Properties predicted by machine learning for materials that may not exist.

When monoclinic F8Nb2S (P2/c, No. 13) is calculated with ML-r2SCAN+U, the predicted direct band gap is 2.8 eV. When La14H28CoF2O16P4 (P-1) is calculated with ML-DFT-HSE06, the predicted direct band gap is 3.4 eV. When Cs6KCu4AuF20 (I422) is calculated with ML-r2SCAN+U, the predicted direct band gap is 0.9 eV. We ran ML-r2SCAN+rVV10 on monoclinic MgSe10SiSn6 (Pc, No. 7) and found that its predicted direct band gap is 1.2 eV. We ran ML-r2SCAN+U on orthorhombic F3MnTl (Pbcn, No. 60) and found that its predicted direct band gap is 3.4 eV. When monoclinic Ag3GaTe3 (P21/c, No. 14) is calculated with ML-DFT-r2SCAN, the predicted direct band gap is 0.7 eV. We ran ML-r2SCAN+rVV10 on tetragonal As2CdF12 (P-4m2, No. 115) and found that its predicted direct band gap is 5.5 eV. When tetragonal At6Cs2KNi (I4/mmm, No. 139) is calculated with ML-HSEsol, the predicted direct band gap is 0.8 eV.